Machine-learning estimates for possibly hypothetical materials.

Calculations on non-crystalline Ta<sub>57</sub>Sr<sub>43</sub> with ML-r2SCAN (remark: a learned potential made the glass) yield a static dielectric constant of 14.9.
Calculations on Si<sub>0.47</sub>Zr<sub>0.4</sub>La<sub>0.13</sub>O<sub>1.581</sub>N<sub>0.236</sub> glass with ML-r2SCAN (remark: a learned potential made the glass) yield a static dielectric constant of 13.9.
With ML-r2SCAN, we obtain for amorphous Co60Se20W14H6 at 2.643 g/cm³ (remark: a learned potential made the glass) a static dielectric constant of 16.2.
Calculations on (WO<sub>3</sub>)<sub>0.83</sub>(Y<sub>2</sub>O<sub>3</sub>)<sub>0.17</sub> glass with ML-r2SCAN (remark: a learned potential made the glass) yield a static dielectric constant of 11.2.
Calculations on Y<sub>38</sub>P<sub>35</sub>H<sub>27</sub> glass (ρ = 2.530 g/cm³) with ML-r2SCAN (remark: a learned potential made the glass) yield a static dielectric constant of 18.1.
Calculations on Ge<sub>17</sub>Si<sub>15</sub>As<sub>11</sub>Se<sub>57</sub> glass with ML-r2SCAN (remark: a learned potential made the glass) yield a static dielectric constant of 9.2.
With ML-r2SCAN, we obtain for (Ta<sub>2</sub>O<sub>5</sub>)<sub>0.754</sub>(BaO)<sub>0.158</sub>(HfO<sub>2</sub>)<sub>0.088</sub> glass (remark: a learned potential made the glass) a static dielectric constant of 18.6.
With ML-r2SCAN, we obtain for (ZnO)<sub>0.43</sub>(SnO<sub>2</sub>)<sub>0.37</sub>(TeO<sub>2</sub>)<sub>0.2</sub> glass (remark: a learned potential made the glass) a static dielectric constant of 15.0.
Calculations on amorphous Zn45Hf33Sn18Ga4 oxide with ML-r2SCAN (remark: a learned potential made the glass) yield a static dielectric constant of 16.0.
Calculations on amorphous Si47Ti38Co15 oxide with ML-r2SCAN (remark: a learned potential made the glass) yield a static dielectric constant of 9.1.
Calculations on amorphous Ge68Si9Te23 with ML-r2SCAN (remark: a learned potential made the glass) yield a static dielectric constant of 23.0.
Calculations on Al<sub>0.7</sub>Hf<sub>0.3</sub>O<sub>0.676</sub>N<sub>0.649</sub> glass with ML-r2SCAN (remark: a learned potential made the glass) yield a static dielectric constant of 13.8.
With ML-r2SCAN, we obtain for (Ta<sub>2</sub>O<sub>5</sub>)<sub>0.484</sub>(TiO<sub>2</sub>)<sub>0.387</sub>(Nb<sub>2</sub>O<sub>5</sub>)<sub>0.129</sub> glass (remark: a learned potential made the glass) a static dielectric constant of 21.8.
With ML-r2SCAN, we obtain for amorphous Zn41Ge30Mo29 oxide (remark: a learned potential made the glass) a static dielectric constant of 10.8.
Calculations on amorphous La54Ir46 oxide with ML-r2SCAN (remark: a learned potential made the glass) yield a static dielectric constant of 19.9.
Calculations on amorphous Hf91Ta7N2 oxide with ML-r2SCAN (remark: a learned potential made the glass) yield a static dielectric constant of 19.3.
Calculations on Hf<sub>0.95</sub>Al<sub>0.05</sub>O<sub>0.407</sub>N<sub>1.046</sub> glass with ML-r2SCAN (remark: a learned potential made the glass) yield a static dielectric constant of 25.5.
With ML-r2SCAN, we obtain for amorphous Hf58Ti27Zr15 oxide (remark: a learned potential made the glass) a static dielectric constant of 22.1.
With ML-r2SCAN, we obtain for amorphous Hf67Al33 oxynitride with 50% N (remark: a learned potential made the glass) a static dielectric constant of 20.0.
With ML-r2SCAN, we obtain for B<sub>0.67</sub>Si<sub>0.33</sub>O<sub>1.11</sub>N<sub>0.37</sub> glass (remark: a learned potential made the glass) a static dielectric constant of 4.10.
With ML-r2SCAN, we obtain for (Ta<sub>2</sub>O<sub>5</sub>)<sub>0.488</sub>(PbO)<sub>0.4</sub>(Bi<sub>2</sub>O<sub>3</sub>)<sub>0.112</sub> glass (remark: a learned potential made the glass) a static dielectric constant of 21.8.
With ML-r2SCAN, we obtain for amorphous Hf40Al32Si22Ta6 oxide (remark: a learned potential made the glass) a static dielectric constant of 11.4.
With ML-r2SCAN, we obtain for (La<sub>2</sub>O<sub>3</sub>)<sub>0.77</sub>(TiO<sub>2</sub>)<sub>0.23</sub> glass (remark: a learned potential made the glass) a static dielectric constant of 26.0.
With ML-r2SCAN, we obtain for amorphous Y70In16Ge14 oxide (remark: a learned potential made the glass) a static dielectric constant of 16.8.